Estimated by a model fitted to DFT

monoclinic Ta6S(10-1) covered by C15 YRh2(110) was studied in ML-predicted r2SCAN+rVV10, where its work of separation equals 4.43 J/m².

L21 Co2MnAl(100) covered by cubic TiN(100) was studied in ML-predicted r2SCAN+rVV10, where its work of separation equals 3.02 J/m².

Pm-3m VTc(100) on P-3m1 BaMg2P2(10-11) was studied in ML-predicted r2SCAN+rVV10 (remark: this method failed a lab check: work of separation), where its work of separation equals 2.08 J/m².

Within ML-predicted r2SCAN+rVV10, P-AuBr(001) covered by cubic CsPbBr3(100) is found to have a work of separation of 0.27 J/m².

I4/mmm BaO2(110) on P63/mmc BN(0001) was studied in ML-predicted r2SCAN+rVV10, where its work of separation equals 0.42 J/m².

P63/mmc Sr(10-10) on I4/mcm V5Si3(110) was studied in ML-predicted r2SCAN+rVV10, where its work of separation equals 2.14 J/m².

Within ML-predicted r2SCAN+rVV10, chalcopyrite ZnSnSb2(100) covered by cubic TaC(100) (remark: this method failed a lab check: work of separation) is found to have a work of separation of 0.67 J/m².

tetragonal CuInS2(110) covered by hexagonal Sc5Si3(10-10) was studied in ML-predicted r2SCAN+rVV10 (remark: this method failed a lab check: work of separation), where its work of separation equals 2.46 J/m².

Within ML-predicted r2SCAN+rVV10, tetragonal Ba3SiO5(001) covered by monoclinic TiS3(10-1) is found to have a work of separation of 0.75 J/m².

trigonal Co2AlSi2(01-11) covered by hexagonal CuS(0001) was studied in ML-predicted r2SCAN+rVV10, where its work of separation equals 1.57 J/m².

Within ML-predicted r2SCAN+rVV10, hexagonal NdGa2(0001) covered by cubic Nb3Al2C(100) is found to have a work of separation of 3.18 J/m².

I-42d CuGaSe2(103) on P-3m1 La2O2Se(01-11) was studied in ML-predicted r2SCAN+rVV10, where its work of separation equals 0.57 J/m².

cubic BaO(100) covered by cubic Co2MnSi(110) was studied in ML-predicted r2SCAN+rVV10 (remark: this method failed a lab check: work of separation), where its work of separation equals 0.8 J/m².

Pm-3m SrHg(110) on Fm-3m Ag(110) was studied in ML-predicted r2SCAN+rVV10, where its work of separation equals 1.79 J/m².

Within ML-predicted r2SCAN+rVV10, Rh(111) deposited on zircon-type ScPO4(100) (remark: this method failed a lab check: a work of adhesion's change between two substrates) is found to have a work of separation of 0.8 J/m².

P42/mnm NiF2(101) on Pnma SnSe(100) was studied in ML-predicted r2SCAN+rVV10, where its work of separation equals 0.4 J/m².

tetragonal GeO2(110) covered by rhombohedral Ni3S2(01-12) was studied in ML-predicted r2SCAN+rVV10 (remark: this method failed a lab check: work of separation), where its work of separation equals 1.22 J/m².

Within ML-predicted r2SCAN+rVV10, perovskite KMgH3(100) covered by orthorhombic PtGe2(010) (remark: this method failed a lab check: work of separation) is found to have a work of separation of 0.89 J/m².

Within ML-predicted r2SCAN+rVV10, tetragonal Pd4S(110) covered by orthorhombic PdGe(011) is found to have a work of separation of 3.09 J/m².

fcc Ag(111) covered by tetragonal BaNb7O9(001) was studied in ML-predicted r2SCAN+rVV10, where its work of separation equals 1.07 J/m².

Fe(110) deposited on rutile-type RuO2(100) was studied in ML-predicted r2SCAN+rVV10 (remark: this method has passed no lab check, and failed one on pairs that react), where its work of separation equals 3.78 J/m².

Within ML-predicted r2SCAN+rVV10, hexagonal Nb2AlC(0001) covered by hexagonal NdGa2(0001) is found to have a work of separation of 3.65 J/m².

Within ML-predicted r2SCAN+rVV10, D03 Fe3Si(110) covered by rhombohedral Ni3Se2(10-11) is found to have a work of separation of 2.14 J/m².

Within ML-predicted r2SCAN+rVV10, trigonal Sc2C(0001) covered by hexagonal V2AlC(0001) is found to have a work of separation of 3.5 J/m².